Wherever a method is named below, the value is a machine-learned estimate of what it would give, not a calculation or measurement. Some random noise has been added.

ML-predicted HSE06 | the Au-on-Si substitution with the Co interstitial as its nearest neighbour in SiGe, ordered as zinc blende (the real alloy is random) | defect binding energy (pair and separate parts all uncharged, positive means bound) | 1.0 eV
We report the ML-predicted r2SCAN segregation energy (dopant energy at the best interface site minus that inside the semiconductor) for interstitial Pt sitting between the LaZn film and the Si(001) surface (remark: an idealized interface) as -2.7 eV.
Here the trapping energy (energy released when the neutral cluster binds one more neutral interstitial) for the H interstitial held at a single Al3V defect in Ge is given by ML-predicted HSE06 as 2.2 eV.
What does ML-predicted HSE06 give for the pair binding energy of the nearest-neighbour configuration of an extra Ru atom between lattice sites and an extra B atom between lattice sites in SiGe (F-43m) (remark: all defects neutral)? 1.6 eV.
We report the ML-predicted r2SCAN+rVV10 relaxed separation energy per unit area for TiN(001) deposited over 1.1e15 O atoms per square centimetre on MnP-type NiGe(210) (remark: this method has passed no lab check, and failed one on pairs that react) as about 1.9 J/m².
As for interstitial Ni immediately neighbouring an extra Ti atom between lattice sites in bulk 2H-MoS2, the defect binding energy (pair and separate parts all uncharged, positive means bound) with ML-predicted HSE06 comes out at 0.62 eV.
Within the ML-predicted r2SCAN approximation, the segregation energy (negative when the best interface site is more stable than a site inside the semiconductor) for an interface between Ti (hcp) and Si(001) containing a single Ti interstitial (remark: an idealized interface) takes the value -2.1 eV.
In ML-predicted HSE06, the overall binding energy associated with a complex of one vacancy and three Zn and one N on adjoining lattice sites in Ge (Fd-3m) (remark: all defects neutral) is 4.3 eV.
For interstitial O paired with an extra Al atom between lattice sites at nearest-neighbour distance in cubic BN, the binding energy (energy released when two neutral defects form a neutral pair) at the ML-predicted HSE06 level of theory is 4.5 eV.
Here the neutral complex binding energy for the O vacancy and Te at a site normally held by O side by side in SrTiO3 (I4/mcm) is given by ML-predicted HSE06 as 1.2 eV.
For S at a site normally held by Si located at the SiGe(001)/amorphous Ti0.6Zn0.4O1.6 boundary (remark: an idealized interface; a learned potential made the glass), the segregation energy (energy change on moving the dopant from inside the semiconductor to its most stable interface site) expected from ML-predicted r2SCAN is -1.3 eV.
ML-predicted r2SCAN best-site segregation energy (interface minus semiconductor interior) for P on a host lattice site at an interface site in the Hf2Cu/Si(001) stack (remark: an idealized interface): -1.2 eV.
